Predictions of a model fitted to DFT for possibly hypothetical materials (not calculations)

## KY3Hf4Sb2Te2O24 (P-3)
ML-r²SCAN results
effective mass of holes: 7.9 m_e